ML-HSE06 predicts that B-site Si in Al₇BN₈ (Cm, no. 8) (remark: further charges may be stable) has an E(0/-1) - E_VBM of 4.59 eV. ML-HSE06 + spin-orbit coupling predicts that the junction between Si and In₀.₁₂₅Al₀.₈₇₅As (substrate: Ge(001)) (remark: this method failed a lab check) has a barrier height for holes going from Si to In₀.₁₂₅Al₀.₈₇₅As of 0.35 eV. ML-r²SCAN gives a TaB₂ contact to AlAs (110) a specific interface energy γi of 1.41 J/m^2. ML-r²SCAN predicts that Y₃ScGe₆Pt₂₁ (P6₃, no. 173) has an E_f of -0.78 eV/atom. ML-r²SCAN gives Na₂LiSeB₆C₆ (Cm, no. 8) an E_f of -0.29 eV/atom. ML-r²SCAN predicts that a (013) slab of TaNi₃Mo₂ (Imma, no. 74) has a work function φ of 4.56 eV. ML-r2SCAN+rVV10 with HSE06 band edges predicts that interstitial H in La3SbS6 (Cmc21) (in the growth that favours it most) (remark: further charges may be stable) has a defect formation energy at mid-gap of 1.02 eV. ML-r2SCAN and r2SCAN+rVV10 predicts that Rb₂Na₂Sn₂HgI₁₀ (P2₁/m, no. 11) has a low-frequency dielectric constant of 14.7. ML-r2SCAN with HSE06 band edges predicts that S-site Si in Ca₂P₂S₆ (P2₁/c, no. 14) (in the growth regime where the defect forms most readily) (remark: further charges may be stable) has a defect formation energy at mid-gap of 3.17 eV. ML-HSE06 predicts that MgCoGe₂O₆ (C2/c, no. 15) has an ion-clamped dielectric constant of 3.38. ML-r²SCAN predicts that Hf₃Mg₃N (Fd-3m, no. 227) has a room-temperature resistivity of 126 μΩ-cm. ML-r2SCAN+rVV10 gives a (100) slab of Tl₄BaSe₇ (Pmn2₁, no. 31) a specific surface energy of 0.35 J/m^2. ML-r2SCANh predicts that Mg2InIrO6 (R3) has a low-frequency dielectric constant of 15.5. ML-r²SCAN predicts that Pt₅₀GeBi (R-3, no. 148) has a shear modulus of 45.5 GPa. ML-r²SCAN gives Mn₂TiO₆ (P4₂/mnm, no. 136) (for T = 300 K) an isotope-pure lattice thermal conductivity (LTC) of 21.5 W/m·K. ML-HSE06 predicts that Ag2Fe4S7 (P21) has an estimated bandgap of 1.79 eV.